Predictions of a model fitted to DFT for possibly hypothetical materials (not first-principles results)

Si0.125Ge0.875/AlAs on Ge(001) by ML-HSE06 with spin–orbit coupling (remark: this method failed a lab check) => conduction band lineup (second layer measured from the first layer) -0.1 eV